Properties predicted by machine learning for materials that may not exist:

Calculations on a neutral O vacancy in nickel tantalum oxide NiTa₂O₆ (space group P1̄, No. 2) with ML-DFT (r2SCAN) yield a change in net spin moment caused by a single vacancy of 0.004 Bohr magnetons.